Estimated by a model fitted to DFT

Calculations on Mo (110) on an YVO₄ (110) (zircon structure) substrate with surrogate r²SCAN+rVV10 (remark: this method failed a lab check: a work of adhesion's change between two substrates) yield a reversible work per unit area to separate the interface into two free surfaces of 1.72 J/m².
With surrogate r²SCAN+rVV10, we obtain for RuP₂ (001) deposited on ThCu₂P₂ (101̄1) a work per unit area to separate the interface into two free surfaces of 1.74 J/m².